Surrogate-model predictions

compound  functional  remark  work of separation [J/m²]
TaP(101) (I41md)/YOF(0001) (R-3m) interface  surrogate r2SCAN+rVV10  this method failed a lab check: work of separation  0.68
TiO2(101) (I41/amd)/CdSnAs2(110) (I-42d) interface  surrogate r2SCAN+rVV10  -  0.3
SrRuO3(010) (Pnma)/ScAs(100) (Fm-3m) interface  surrogate r2SCAN+rVV10  -  2.84
P4/mmm NbRu(110) on P63mc GaN(0001)B  surrogate r2SCAN+rVV10  this method failed a lab check: work of separation  3.19
NiSi(001) (Pnma)/HfO2(010) (Pbca) interface  surrogate r2SCAN+rVV10  this method failed a lab check: work of separation  1.72
P6/mmm BaAg5(10-10) on Pnma AlO2H(100)  surrogate r2SCAN+rVV10  this method failed a lab check: work of separation  0.66
CdS(11-20) (P63mc)/InSe(0001) (R3m) interface  surrogate r2SCAN+rVV10  -  0.23
CuZn(110)/N-terminated TaN(11−21) (ε-TaN type)  surrogate r2SCAN+rVV10  this method has passed no lab check, and failed one on pairs that react  2.12